compound & theory & remark & mass density [g cm⁻³] \\
\hline
amorphous Sn61Al39 oxide & ML-r2SCAN+rVV10 & a learned potential made the glass & 5.58 \\
amorphous Sn69In22Pb9 oxide & ML-r2SCAN+rVV10 & a learned potential made the glass & 6.78 \\
glassy zinc aluminum oxynitride (Al/(Zn+Al) = 0.19, N/(N+O) = 0.5) & ML-r2SCAN+rVV10 & a learned potential made the glass & 4.90 \\
glassy Hf$_{0.52}$Mg$_{0.48}$O$_{1.52}$ & ML-r2SCAN+rVV10 & a learned potential made the glass & 7.13 \\
glassy Ta$_{0.2}$Si$_{0.62}$B$_{0.18}$ & ML-r2SCAN meta-GGA & a learned potential made the glass & 6.94 \\
glassy Ta$_{0.91}$Al$_{0.06}$La$_{0.03}$O$_{2.41}$ & ML-r2SCAN+rVV10 & a learned potential made the glass & 7.27 \\
glassy Te$_{0.62}$Al$_{0.27}$Si$_{0.11}$O$_{1.86}$ & ML-r2SCAN+rVV10 & a learned potential made the glass & 4.66 \\
glassy yttrium silicon tantalum oxynitride (Si/(Y+Si+Ta) = 0.48, Ta/(Y+Si+Ta) = 0.04, N/(N+O) = 0.35) & ML-r2SCAN+rVV10 & a learned potential made the glass & 4.37 \\
glassy Al$_{0.84}$Si$_{0.09}$P$_{0.07}$O$_{1.61}$ & ML-r2SCAN+rVV10 & a learned potential made the glass & 3.02 \\
amorphous Co39Fe36B21P4 & ML-r2SCAN meta-GGA & a learned potential made the glass & 7.69 \\
glassy Ge$_{0.49}$Si$_{0.23}$Sn$_{0.23}$In$_{0.05}$O$_{1.97}$ & ML-r2SCAN+rVV10 & a learned potential made the glass & 4.15 \\
glassy Ge$_{0.04}$Sb$_{0.56}$Se$_{0.35}$S$_{0.05}$ & ML-r2SCAN+rVV10 & a learned potential made the glass & 5.47 \\